# Properties predicted by machine learning for known or invented materials

We ran ML-r2SCAN+rVV10 on Na3Y2BiSe6 in No. 12 and found that its electron band mass is 0.76 m₀.
We ran ML-HSE06 hybrid DFT on Dy on Cu's site in CuGa2AsSe2 in I-4m2 (remark: further charges may be stable; 4f levels left out) and found that its trap level E_t − E_v (+/0) is 0.87 eV.
When Y2O3-Ta2O5-ZrO2 glass (33.1 mol% Y2O3 and 32.2 mol% Ta2O5, balance ZrO2) is calculated with ML-r2SCAN+rVV10 (remark: a learned potential made the glass), the material density is 6.62 g/cm³.
We ran ML-r2SCAN with hybrid band edges on the amorphous Y0.8Zr0.2O1.6/GaN interface (remark: a learned potential made the glass; this method failed a lab check) and found that its conduction-band offset ΔE_c (Y0.8Zr0.2O1.6 relative to GaN) is 1.46 eV.
When amorphous Al58Si26Ti16 oxide is calculated with ML-r2SCAN meta-GGA (remark: a learned potential made the glass), the static relative permittivity is 8.5.
We ran ML-r2SCAN meta-GGA on Mn2OI2 in No. 70 (remark: without LO-TO splitting) and found that its highest-frequency Γ mode without LO–TO splitting is 499 1/cm.
We ran ML-r2SCAN+rVV10 on the (110) face of TlTbSe2 in No. 12 (from the bulk band edges) (remark: 4f levels left out) and found that its E_vac − E_VBM is 4.70 eV.
When Sr2ScAlO5 in No. 46 is calculated with ML-r2SCAN meta-GGA, the estimated E_gap is 3.90 eV.
When Ag2CaPbO4 in No. 10 is calculated with ML-r2SCAN meta-GGA, the estimated E_gap is 0.28 eV.
When amorphous Al52Mg39Sr9 oxynitride with 6% N is calculated with ML-r2SCAN with HSE06's shift (remark: a learned potential made the glass; this method failed a lab check), the estimated optical band gap (Tauc) is 4.53 eV.
When Gd2RuGa4Sn2 in No. 139 is calculated with ML-r2SCAN meta-GGA, the Drude plasma energy ħΩ_p is 3.74 eV.
We ran ML-r2SCAN+rVV10 on B6P(10-11) (R-3m) on CsO(010) (Immm), coincidence cell 3 (remark: this method failed a lab check) and found that its ideal work of separation is 1.04 J/m^2.
When SnO2-In2O3-ZnO-HfO2 glass (21.1 mol% ZnO, 17.5 mol% HfO2 and 17 mol% In2O3, balance SnO2) is calculated with ML-r2SCAN+rVV10 (remark: a learned potential made the glass), the material density is 7.04 g/cm³.
We ran an ML model of the study of a defect (r2SCAN, against HSE06's band edges) on substitutional B on the Si site in Mg2NaSiSe4 in No. 82 (remark: further charges may be stable) and found that its mid-gap defect formation energy in the most favourable chemical-potential limit is 1.44 eV.
We ran ML-r2SCAN+rVV10 on the Ta bilayer (remark: this method failed a lab check) and found that its W_sep is 0.399 J/m^2.
When Sc13Gd3O24 in P21/c is calculated with ML-r2SCAN and HSE06, the low-frequency dielectric constant is 21.0.